Compound & Space group & Method & Reflectance (650 nm) [%] \\
\hline
tetragonal La2Cu3AuAl4 & P-4m2 & ML-r²SCAN & 55.4 \\